A fitted model's guesses (not simulated directly)

Q: What does ML-r2SCAN+rVV10 give for amorphous Mo93Nb7 oxynitride with 8% N (remark: a learned potential made the glass)?
A: The mass density ρm is 4.73 g/cm³.

Q: What does ML-r2SCAN+rVV10 give for amorphous Si56Ni24Ge20 oxide (remark: a learned potential made the glass)?
A: The mass density ρm is 2.97 g/cm³.

Task: estimate the ML-r2SCAN+rVV10 result for non-crystalline Se45Ge32In23 (remark: a learned potential made the glass).
Answer: mass density ρm 5.33 g/cm³

Q: What does ML-r2SCAN+rVV10 give for non-crystalline Zn0.35Ga0.35In0.3O1.325 (remark: a learned potential made the glass)?
A: The mass density ρm is 5.89 g/cm³.

Task: estimate the ML-r2SCAN+rVV10 result for amorphous Zn73Co27 oxide (remark: a learned potential made the glass).
Answer: mass density ρm 5.53 g/cm³

Q: What does ML-r2SCAN give for amorphous Fe59Nb13Ta15Si13 (remark: a learned potential made the glass)?
A: The mass density ρm is 9.31 g/cm³.

Task: estimate the ML-r2SCAN+rVV10 result for non-crystalline SrO-GeO2-Al2O3-Ga2O3 (molar ratio 65.6:23.3:5.6:5.6) (remark: a learned potential made the glass).
Answer: mass density ρm 4.44 g/cm³

Q: What does ML-r2SCAN+rVV10 give for amorphous Zr32Si30Hf20Ba18 oxynitride with 39% N (remark: a learned potential made the glass)?
A: The mass density ρm is 5.59 g/cm³.

Q: What does ML-r2SCAN+rVV10 give for non-crystalline Sn0.49Zn0.41In0.1O1.54 (remark: a learned potential made the glass)?
A: The mass density ρm is 6.36 g/cm³.

Task: estimate the ML-r2SCAN+rVV10 result for non-crystalline SrO-La2O3 (molar ratio 75.8:24.2) (remark: a learned potential made the glass).
Answer: mass density ρm 5.06 g/cm³

Q: What does ML-r2SCAN+rVV10 give for non-crystalline In0.73Sn0.27O1.635 (remark: a learned potential made the glass)?
A: The mass density ρm is 6.81 g/cm³.

Task: estimate the ML-r2SCAN+rVV10 result for non-crystalline In2O3-Ga2O3-ZrO2 (molar ratio 34.9:23.8:41.3) (remark: a learned potential made the glass).
Answer: mass density ρm 6.00 g/cm³

Q: What does ML-r2SCAN+rVV10 give for non-crystalline S43Sb31Ti26 (remark: a learned potential made the glass)?
A: The mass density ρm is 4.41 g/cm³.

Task: estimate the ML-r2SCAN+rVV10 result for non-crystalline ZrO2-TeO2-MgO-Nb2O5 (molar ratio 73.3:11.5:10.5:4.7) (remark: a learned potential made the glass).
Answer: mass density ρm 5.28 g/cm³

Q: What does ML-r2SCAN+rVV10 give for non-crystalline Se38Te32Ge30 (remark: a learned potential made the glass)?
A: The mass density ρm is 4.76 g/cm³.

Q: What does ML-r2SCAN+rVV10 give for amorphous Pb60Hf22W9La9 oxide (remark: a learned potential made the glass)?
A: The mass density ρm is 8.21 g/cm³.